Estimates for ideal, clean interfaces

ML-estimated r2SCAN+rVV10 run on Pm-3m TiTc(110) on top of Pbcn FeAl3Si2(110) finished: work of separation (WoS) = 4 J m-2
ML-estimated r2SCAN+rVV10 run on P63/mmc Ti(0001) on Pm-3m YbIn(110) finished: work of separation (WoS) = 2.89 J m-2
ML-estimated r2SCAN+rVV10 run on Fm-3m Yb(100) on top of Im-3m Na(100) finished: work of separation (WoS) = 0.72 J m-2
ML-estimated r2SCAN+rVV10 run on P63/mmc Tb(10-10) on P6/mmm YCu5(10-10) finished: work of separation (WoS) = 2.84 J m-2
ML-estimated r2SCAN+rVV10 run on I4/mmm MoSi2(101) on Pnma Sr2Ge(001) (remark: this method failed a lab check: work of separation) finished: work of separation (WoS) = 1.79 J m-2
ML-estimated r2SCAN+rVV10 run on P4/mmm TiAl(001) on top of Cmcm NiB(111) finished: work of separation (WoS) = 4.88 J m-2
ML-estimated r2SCAN+rVV10 run on Fm-3m Ca(111) on top of P6/mmm AlB2(10-12) finished: work of separation (WoS) = 2.47 J m-2
ML-estimated r2SCAN+rVV10 run on P4/nmm SrTiN2(001) on top of F-43m TiCoSb(110) finished: work of separation (WoS) = 0.83 J m-2
ML-estimated r2SCAN+rVV10 run on Pm-3n W(100) on top of F-43m InP(110) (remark: this method failed a lab check: work of separation) finished: work of separation (WoS) = 2.87 J m-2
ML-estimated r2SCAN+rVV10 run on BaF2(111) covered by Re(0001) (remark: this method failed a lab check: a work of adhesion's change between two substrates) finished: interfacial cleavage energy = 0.67 J m-2
ML-estimated r2SCAN+rVV10 run on Im-3m K(110) on Pca21 CoAsS(100) (remark: this method failed a lab check: work of separation) finished: work of separation (WoS) = 1 J m-2
ML-estimated r2SCAN+rVV10 run on P-421c Pd4Se(110) on top of P4/mmm CuAu(101) finished: work of separation (WoS) = 2.93 J m-2
ML-estimated r2SCAN+rVV10 run on P-6m2 MoC(10-11) on P63/mmc GaSe(0001) (remark: this method failed a lab check: work of separation) finished: work of separation (WoS) = 0.8 J m-2
ML-estimated r2SCAN+rVV10 run on P63/mmc Hf2S(10-12) on P63/mmc PtSn(10-10) finished: work of separation (WoS) = 2.83 J m-2
ML-estimated r2SCAN+rVV10 run on P63/mmc NiAs(10-11) on top of Imma BaAg2(121) finished: work of separation (WoS) = 1.6 J m-2
ML-estimated r2SCAN+rVV10 run on Pnma BaCl2(100) on top of P41212 TeO2(101) finished: work of separation (WoS) = 0.48 J m-2
ML-estimated r2SCAN+rVV10 run on R-3c IrF3(10-11) on top of R-3c Ga2O3(10-11) finished: work of separation (WoS) = 1.43 J m-2
ML-estimated r2SCAN+rVV10 run on I4/mcm V5Si3(100) on top of P213 RuSi(100) (remark: this method failed a lab check: work of separation) finished: work of separation (WoS) = 5.12 J m-2
ML-estimated r2SCAN+rVV10 run on Pnma Pt2Ge3(201) on R-3m Pt2Te3(0001) finished: work of separation (WoS) = 0.79 J m-2
ML-estimated r2SCAN+rVV10 run on P-6m2 TaN(10-11) on top of I4/mcm W2B(211) finished: work of separation (WoS) = 5.08 J m-2
ML-estimated r2SCAN+rVV10 run on P63/mmc PtSb(10-11) on P-421m BaS3(100) (remark: this method failed a lab check: work of separation) finished: work of separation (WoS) = 0.92 J m-2
ML-estimated r2SCAN+rVV10 run on Pbcn W2C(010) on top of Pnma BaCO3(100) (remark: this method failed a lab check: work of separation) finished: work of separation (WoS) = 1.2 J m-2
ML-estimated r2SCAN+rVV10 run on Pnma GeSe(100) on R-3m SrCeN2(10-14) finished: work of separation (WoS) = 1.04 J m-2
ML-estimated r2SCAN+rVV10 run on Im-3m Cs(100) on top of I4/mmm Ba2ZnN2(101) (remark: this method failed a lab check: work of separation) finished: work of separation (WoS) = 0.51 J m-2
ML-estimated r2SCAN+rVV10 run on P-6m2 WC(10-10) on Cmcm Nb2B3(010) finished: work of separation (WoS) = 5.07 J m-2
ML-estimated r2SCAN+rVV10 run on C2/c YNbO4(22-1) on top of P-6m2 GaSe(0001) finished: work of separation (WoS) = 0.3 J m-2
ML-estimated r2SCAN+rVV10 run on Pm-3m FeNi3(110) on top of Fd-3m LiGa(110) finished: work of separation (WoS) = 3.24 J m-2
ML-estimated r2SCAN+rVV10 run on Pm-3m TmAu(110) on top of P-62m Pd2Si(10-10) finished: work of separation (WoS) = 3.02 J m-2
ML-estimated r2SCAN+rVV10 run on I4/mcm Ta2Ni(110) on top of Im-3m Li(100) finished: work of separation (WoS) = 2.45 J m-2
ML-estimated r2SCAN+rVV10 run on I4/mcm Pt3Ge(112) on top of Cmc21 Ca3Ti2O7(100) (remark: this method failed a lab check: work of separation) finished: work of separation (WoS) = 1.3 J m-2
ML-estimated r2SCAN+rVV10 run on Pnma SrRuO3(100) on top of Pm-3m LaCd(110) finished: work of separation (WoS) = 3.71 J m-2
ML-estimated r2SCAN+rVV10 run on Cmcm LaRh(010) on top of P4mm PbTiO3(100) (remark: this method failed a lab check: work of separation) finished: work of separation (WoS) = 2.75 J m-2